These calculated values have been blurred a little, so none is exact

crystal; system; functional; remark; pair binding energy (Sn_Hf(0) + Sr_Hf(+1) → Sn_Hf–Sr_Hf(+1)) [eV]
monoclinic HfO2; Sn occupying one Hf site directly beside a single Sr atom replacing Hf; approximate HSE06; "the host may rearrange around Sn_Hf–Sr_Hf(+1); a lower state of Sn_Hf–Sr_Hf(+1) may be missing; the host may rearrange around Sr_Hf(+1)"; 0.11